Predictions of a model fitted to DFT (not simulated directly):

1. amorphous Si0.38Y0.35B0.27O0.61N0.72: ML-r2SCAN+rVV10 (remark: a learned potential made the glass) Young's modulus 119 GPa
2. amorphous WO3-TeO2-PbO (molar ratio 39:36:25): ML-r2SCAN meta-GGA (remark: a learned potential made the glass) static dielectric constant 20.1
3. amorphous Al2O3-TiO2-GeO2 (molar ratio 72.4:15.5:12.1): ML-r2SCAN meta-GGA (remark: a learned potential made the glass) static dielectric constant 9.7
4. bilayer SrB2Se6: ML-r2SCAN+rVV10 (remark: this method failed a lab check) work of separation 0.353 J/m²
5. La0.5Y0.5Al0.25Sc0.75O3/K0.5Ag0.5NbO3 on SrTiO3(001): an ML model of a dielectric-dependent hybrid + spin-orbit coupling (remark: this method failed a lab check) hole barrier from the first layer into the second -0.53 eV
6. MoSi2(110)–MoSe2 monolayer interface: ML-r2SCAN+rVV10 unrelaxed work of separation 0.78 J/m²
7. rhombohedral MoSeO6 (space group R-3): ML-r2SCAN meta-GGA static dielectric constant 83
8. Si0.9375Sn0.0625/Zn0.3125Cd0.6875S on InP(001): ML-HSE06 + spin-orbit coupling (remark: this method failed a lab check) hole barrier from the first layer into the second 1.36 eV